Predictions of a model fitted to DFT for known or invented materials.

Ni6SiGe (P-6m2) by ML-r2SCAN => volume scaling exponent of the magnetic moment 5.88
yttrium tantalate (P2_1/c) by ML-r2SCAN => Debye temperature (Θ_D) 487 K